Learned estimates of DFT results for real and hypothetical materials

According to ML-DFT (r2SCAN), mercuric fluoride (#136) has a directionally averaged lattice thermal conductivity κl at room temperature for a monoisotopic composition (Peierls–Boltzmann equation, r2SCAN) of 1.69 W/(m·K).
At the ML-hybrid DFT (HSE06) level, Sb on Te's site in BaGeTeO6 (P-6c2) (remark: further charges may be stable) shows a (+/0) defect level above the top of the valence band of 0.49 eV.
At the ML-r2SCAN+U level, ZnCuMo2O8 (P1) (remark: without LO-TO splitting) shows a highest phonon wavenumber at q = 0 (without LO–TO splitting) of 955 cm-1.
According to ML-hybrid DFT (HSE06), a (101) slab of barium tin arsenide Ba2SnAs2 (#14) (from the bulk band edges) has a valence band maximum below the vacuum level of 3.04 eV.
At the ML-r2SCAN+U level, the barium strontium magnesium oxide BaSrMgO4 (#107) shows an estimated band gap Eg of 0.85 eV.
According to ML-DFT (r2SCAN), a-(Ta2O5)0.523(In2O3)0.346(ZrO2)0.131 (remark: a learned potential made the glass) has a static k value of 18.2.
At the ML-DFT (r2SCAN) level, the (10-1) surface of Ta12Ti4Si6NiMo (P21) shows an E_vac − EF of 4.02 eV.
At the ML-HSE06 + SOC level, the Al0.375Ga0.625As/GaAs0.875P0.125 heterojunction on In0.555Ga0.445As(001) (remark: this method failed a lab check) shows a conduction band discontinuity ΔEc (positive if higher in GaAs0.875P0.125) of -0.26 eV.